Approximate values from a learned model (not simulated directly)

Calculations on Mg on Y's site in MgY2O4 (Pnma) with ML-r²SCAN with HSE06 band edges (remark: further charges may be stable) yield a transition level above valence band (0/-1) of 1.29 eV.
Calculations on a substitutional Co impurity at the Sc site (Co_{Sc}) in Sc2S3 (C2/m) with ML-r²SCAN with HSE06 band edges (remark: further charges may be stable) yield a transition level above valence band (0/-1) of 0.90 eV.
With ML-DFT-HSE06, we obtain for Nb on Sn's site in Sr3SnO4 (I-43m) (remark: further charges may be stable) a transition level above valence band (0/-1) of 2.61 eV.
With ML-DD-RSH-CAM, we obtain for a substitutional P impurity at the O site (P_{O}) in InNbB2O6 (P312) (remark: further charges may be stable) a transition level above valence band (0/-1) of 2.13 eV.
Calculations on Cr on Sn's site in Be2Sn2As3P (C2) with ML-r²SCAN with HSE06 band edges (remark: further charges may be stable) yield a transition level above valence band (0/-1) of 0.63 eV.
Calculations on a substitutional N impurity at the Se site (N_{Se}) in HgCd2Te2Se (Cmc21) with ML-DFT-HSE06 (remark: further charges may be stable) yield a transition level above valence band (0/-1) of 0.02 eV.
Calculations on the Si vacancy (V_{Si}) in Ru3Si13 (P1) with ML-DD-RSH-CAM (remark: further charges may be stable) yield a transition level above valence band (0/-1) of 0.34 eV.
With ML-r²SCAN with HSE06 band edges, we obtain for a substitutional P impurity at the S site (P_{S}) in Ag3AuS2 (I4132) (remark: further charges may be stable) a transition level above valence band (0/-1) of 0.29 eV.
Calculations on N on O's site in Ti2SiO6 (Fmm2) with ML-DFT-HSE06 (remark: further charges may be stable) yield a transition level above valence band (0/-1) of 2.11 eV.
With ML-DFT-HSE06, we obtain for a substitutional Zr impurity at the Y site (Zr_{Y}) in YBi3O6 (R3c) (remark: further charges may be stable) a transition level above valence band (0/-1) of 3.07 eV.
With ML-r²SCAN with HSE06 band edges, we obtain for a substitutional W impurity at the Pa site (W_{Pa}) in Bi4Pa2O11 (P-1) (remark: further charges may be stable) a transition level above valence band (0/-1) of 3.16 eV.
Calculations on a substitutional Te impurity at the In site (Te_{In}) in Ba2BiInSe5 (Cmc21) with ML-DD-RSH-CAM (remark: further charges may be stable) yield a transition level above valence band (0/-1) of 1.44 eV.
Calculations on a substitutional Al impurity at the Zr site (Al_{Zr}) in CaZrO3 (R-3) with ML-r²SCAN with HSE06 band edges (remark: further charges may be stable) yield a transition level above valence band (0/-1) of 1.54 eV.
Calculations on a substitutional Ce impurity at the Na site (Ce_{Na}) in Na9Al3Sb2As4 (Ibam) with ML-DFT-HSE06 (remark: further charges may be stable) yield a transition level above valence band (0/-1) of 1.59 eV.
With ML-DFT-HSE06, we obtain for a substitutional Cl impurity at the O site (Cl_{O}) in GeO2 (P42/mnm) (remark: further charges may be stable) a transition level above valence band (0/-1) of 3.97 eV.
Calculations on interstitial H in ScF3 (R-3c) with ML-DFT-HSE06 (remark: further charges may be stable) yield a transition level above valence band (0/-1) of 6.92 eV.